Surrogate-model predictions

ML-predicted r2SCAN+rVV10 predicts that P63mc Ru7B3(11-20) on P4/nmm BaHBr(001) (remark: this method failed a lab check: work of separation) has an interface separation energy of 0.9 J/m2.